Surrogate-model predictions

* m-ZrO2, nearest-neighbor C_{Zr}–Ga_{Zr} pair: estimated HSE06 binding energy (positive = bound) for C_{Zr}[1+] + Ga_{Zr}[0] -> (C_{Zr}-Ga_{Zr})[1+] 1.02 eV
* monoclinic HfO2 in No. 14, nearest-neighbor Co_{i}–Cu_{i} pair: estimated HSE06 (remark: shallow levels aren't counted) (4+/3+) charge transition level above the VBM 1.87 eV
* GaN, nearest-neighbor Se_{N}–F_{i} pair: estimated HSE06 (remark: shallow levels aren't counted) (2+/0) charge transition level above the VBM 0.23 eV
* alpha-quartz SiO2, nearest-neighbor V_{O}–H_{i} pair: ML-estimated HSE06 binding energy (positive = bound) for V_{O}[0] + H_{i}[1-] -> (V_{O}-H_{i})[1-] 0.18 eV